Estimated by a model fitted to DFT

[ML-HSE06] polar orthorhombic HfO2, La on Hf's site next to Lu on Hf's site (remark: shallow levels aren't counted): thermodynamic 0/-2 level above the valence band = 1.09 eV
[ML-predicted HSE06] β-Si3N4, Mn on Si's site next to Re on Si's site (remark: shallow levels aren't counted): transition level for 0/-1 relative to the VBM = 2.69 eV